Estimated by a model fitted to DFT

Compound; Method; Remark; Ideal work of separation (W_sep) [J/m^2]
Fm-3m Au (100)/Fm-3m Co2MnSn (100) stack; surrogate r2SCAN+rVV10; -; 3.76
Pnma SrNbO3 (100)/P-4m2 InGaP2 (100) [zincblende (110)] stack; surrogate r2SCAN+rVV10; this method failed a lab check: work of separation; 1.42
P41212 Ti5Si4 (101)/C2/m TaAs2 (20-1) stack; surrogate r2SCAN+rVV10; -; 2.71
I41/amd Sn(100) on Pm-3m HoHg(110); surrogate r2SCAN+rVV10; -; 1.76